## Ni$_{3}$Sn$_{4}$ contact to AlGaSb$_{2}$(110)
ML-r2SCAN with HSE06 band edges results
remark: this method failed a lab check
n-type Schottky barrier: 0.5 eV

## ZnGaBO$_{4}$ in R3, rhombohedral
ML-r2SCAN, quasi-harmonic to first order results
r2SCAN-calculated average linear thermal expansivity at room temperature: 2 ppm/°C